These calculated values have been blurred a little, so none is exact

Calculations on the (Fᵢ + Bi_{Si}) complex in diamond cubic elemental silicon (space group Fd3̄m, cubic) with approximate HSE06 yield a pair binding energy for Fermi energy at the conduction band edge (positive = bound) of 0.71 eV.
With approximate HSE06, we obtain for the (Zn_{Ga} + In_{Ga}) complex in hexagonal gallium(III) nitride an acceptor ionization energy (-/0) of 0.56 eV.
Calculations on the (v_{Sc} + Si_{Sc}) complex in cubic scandium(III) oxide with approximate HSE06 (remark: the host may rearrange around Si_Sc–v_Sc(+3); the host may rearrange around v_Sc(+2); a lower state of v_Sc(+2) may be missing) yield a pair binding energy for Si_{Sc}[+] + v_{Sc}[2+] → (Si_{Sc}-v_{Sc})[3+] (positive = bound) of 0.82 eV.
Calculations on the (Oᵢ + Sn_{Ga}) complex in β-gallia (space group C2/m, monoclinic) with approximate HSE06 yield a pair binding energy for Sn_{Ga}[+] + Oᵢ[2-] → (Sn_{Ga}-Oᵢ)[-] (positive = bound) of 1.25 eV.
With approximate HSE06, we obtain for N on O's site next to a vacancy of O in monoclinic ZrO2 (space group P21/c) (remark: N_O–v_O(+6) may not be converged) a pair binding energy for N_{O}[4+] + v_{O}[2+] → (N_{O}-v_{O})[6+] (positive = bound) of -0.45 eV.
With approximate HSE06, we obtain for the (v_{O} + La_{Hf}) complex in o-hafnium dioxide (space group Pca2₁, orthorhombic) a pair binding energy for neutral defects (positive = bound) of 4.32 eV.
With approximate HSE06, we obtain for the (Hᵢ + B_{C}) complex in 4H-carborundum (remark: at or just beyond a band edge in HSE06) an ε(0/+) − E_v of 0.19 eV.
Calculations on the (v_{Al} + Si_{Al}) complex in corundum (aluminium oxide) with approximate HSE06 (remark: Si_Al–v_Al(+2) can rearrange into a lower defect; the host may rearrange around Si_Al–v_Al(+2); Si_Al–v_Al can rearrange into a lower defect) yield an E_c − ε(+/2+) of 7.59 eV.
With approximate HSE06, we obtain for the (v_{Si} + v_{N}) complex in β-trisilicon tetranitride (remark: v_Si can rearrange into a lower defect) a pair binding energy for v_{N}[+] + v_{Si}[0] → (v_{N}-v_{Si})[+] (positive = bound) of 3.17 eV.
Calculations on diffusion of interstitial nitrogen in zinc(II) sulfide (space group F4̄3m, cubic) (zinc-blende, -1 charge state) with approximate HSE06 yield a migration barrier in all three dimensions of 1.46 eV.
Calculations on the (v_{O} + Na_{Zn}) complex in wurtzite zinc(II) oxide with approximate HSE06 yield an ε(-/+) − E_v of 1.91 eV.
Calculations on interstitial H next to interstitial O in diamond-cubic Ge (space group Fd-3m) with approximate HSE06 yield a pair binding energy for Hᵢ[+] + Oᵢ[0] → (Hᵢ-Oᵢ)[+] (positive = bound) of 1 eV.